K₀.₅Na₀.₅Nb₀.₅Sb₀.₅O₃/AgTa₀.₅Nb₀.₅O₃, coherently strained to (001)-oriented SrTiO₃ by an ML model of a dielectric-dependent hybrid+SOC (remark: this method failed a lab check) -> E_c(second layer) - E_c(first layer) -1.08 eV
a-Ge₀.₃₉As₀.₂₅Se₀.₃₆ by ML-r2SCAN+rVV10 (remark: a learned potential made the glass) -> formation energy per atom -0.05 eV/atom
CeSrKSbO₆ (F-43m), Ce–K exchange defect, charge: 0 by ML-r2SCAN meta-GGA -> close anti-site pair energy 2.68 eV
BaZr₀.₇₅Ti₀.₂₅O₃/CaTiO₃, coherently strained to (001)-oriented K₀.₅Na₀.₅Nb₀.₅Sb₀.₅O₃ by an ML model of a dielectric-dependent hybrid+SOC (remark: this method failed a lab check) -> E_v(first layer) - E_v(second layer) -0.24 eV
PuK₂Br₄F₂ (C2/m) by ML-r2SCAN+rVV10 -> predicted bandgap 1.08 eV
AlCuO3 (R-3) by ML-r2SCAN+U, with HSE06's ε∞ -> ε_s 13.8
(0001)-oriented Co₂MgTe₄ surface (R-3m) by an ML model of the study of adsorption in HSE06 (starting from r2SCAN's structures) -> energy of hydrogen adsorption with the Heyd–Scuseria–Ernzerhof (HSE06) functional 0.63 eV
GaSb(001)–Ca₃Au interface by ML-r2SCAN meta-GGA -> areal energy density of the interface -1.51 J/m^2
Zr2WRe3 (R-3m), (21-31) surface by ML-r2SCAN meta-GGA -> vacuum work function 3.76 eV
SrCa2Ba3Te6 (P-3m1) by ML-r2SCAN meta-GGA -> ion-clamped dielectric constant (r²SCAN) 5.54
V₃Se₄ (P6₃/m) by ML-r2SCAN meta-GGA -> electrical resistivity at 300 K 230 μΩ·cm
LiMg2GaS4 (I-42m) by ML-r2SCAN meta-GGA -> shear modulus G 22.1 GPa